# Learned estimates of DFT results for materials that may not exist

With ML-r2SCAN+rVV10, we obtain for double-layer FeAsSe$_{3}$ (remark: this method failed a lab check) a work of separation of 0.306 J m⁻².